ML-r²SCAN predicts that LaRhTe [P63/mmc] has a heat of formation of -1.2 eV/atom.
ML-r²SCAN gives MgCoZn₂ [Immm, no. 71] a bare plasma frequency ω_pl of 3.9 eV.
ML-r²SCAN predicts that Si-Mg-Sr-O-N glass (cation ratio Si:Mg:Sr = 84:11:5, N/(N+O) = 0.21) (remark: a learned potential made the glass) has a formation energy of -2.5 eV/atom.
ML-r2SCAN+rVV10 gives Cu₂ZnSrTe₂S₂ (100) [Fmm2, no. 42] a surface energy per unit area of 0.5 J m-2.
ML-r²SCAN predicts that Ba₅As₃F [I4/mcm, no. 140] has an ε_inf of 8.0.
ML-r²SCAN gives Co–B–Te glass (84 at.% Co, 12 at.% B and 4 at.% Te) (remark: a learned potential made the glass) a ρ of 8.6 g/cm^3.
ML-r²SCAN predicts that Ga-Ti-O-N glass (cation ratio Ga:Ti = 92:8, N/(N+O) = 0.26) (remark: a learned potential made the glass) has a formation energy of -1.9 eV/atom.
ML-r2SCAN+rVV10 predicts that Ba₃Bi₄Ir₂Rh₂ [P3m1, no. 156] has a predicted electronic band gap of 0.0 eV.
ML-DD-r2SCANH with spin-orbit coupling predicts that Na2Mo2O7 [Ima2] has a predicted electronic band gap of 4.7 eV.
an ML model of the study of a defect (r2SCAN, against HSE06's band edges) gives Ag on P's site in NbPO5 [C2221] (remark: further charges may be stable) a defect formation energy at mid-gap under the most favorable growth conditions of 4.7 eV.
ML-r2SCAN+rVV10 predicts that the Ta(111)/1L-PtS₂ contact has an unrelaxed separation energy per unit area of 6.7 J m-2.
ML-r2SCAN+rVV10 with HSE06 band edges predicts that the CaNb₂O₄(010)/Cu₃TaTe₄(110) interface has a valence band offset (film relative to the substrate) of 1.0 eV.
ML-r2SCAN+rVV10 predicts that In₂CTe [I-42d, no. 122] (temperature: 300) has a r2SCAN-BTE orientationally averaged lattice thermal conductivity at 300 K in the isotopically pure limit of 9 W/mK.
ML-r2SCAN+U+rVV10 gives Ni₆Te₂H₄NO₁₂ [R-3m, no. 166] a predicted electronic band gap of 1.9 eV.
ML-r²SCAN predicts that a neutral missing lanthanum atom (VLa) in LaNi₂In [Fm-3m, no. 225] (in the lanthanum-rich limit) has a defect formation energy of 1.7 eV.
an ML model of a dielectric-dependent hybrid+SOC gives the β-(Al₀.₂₅Ga₀.₇₅)₂O₃/β-Al₁.₂₅In₀.₅Ga₀.₂₅O₃ heterojunction on a (001) β-Al₀.₅In₀.₂₅Ga₁.₂₅O₃ substrate (remark: this method failed a lab check) a conduction band offset (second layer relative to the first layer) of 0.1 eV.
ML-r2SCAN+U+rVV10 gives KTiBr₃ [C2/m, no. 12] (at a temperature of 300 K) an isotopically pure κ_ph of 0.8 W/mK.
ML-r2SCAN with hybrid band edges gives a-Ge₀.₆Zr₀.₄O₂ on a 1L-MoTe₂ substrate (remark: a learned potential made the glass; this method failed a lab check) an electron tunneling barrier of 0.7 eV.
ML-r2SCAN+rVV10 gives La₂CuInS₅ [Pnma, no. 62] a m_e* of 0.7 m₀.
ML-r²SCAN gives LiMg₄RhF₁₂ [I4₁md, no. 109] a m_e* of 12 m₀.
ML-r²SCAN predicts that Ti9Si7O32 [Ima2] has a bulk modulus B_0 of 164 GPa.
ML-HSE06+SOC predicts that the InGaAs (12.5% In)/In₀.₃₇₅Al₀.₁₈₇₅Ga₀.₄₃₇₅As heterojunction on a (001) InP substrate (remark: this method failed a lab check) has a conduction band offset (second layer relative to the first layer) of 0.1 eV.
ML-r2SCAN with hybrid band edges gives amorphous Tb0.8Hf0.2O1.37N0.15 on monolayer WSe2 (remark: a learned potential made the glass; this method failed a lab check; 4f levels left out) an electron tunneling barrier of 2.6 eV.
ML-HSE gives BaZn₂C₈ [P2₁/c, no. 14] a predicted electronic band gap of 0.0 eV.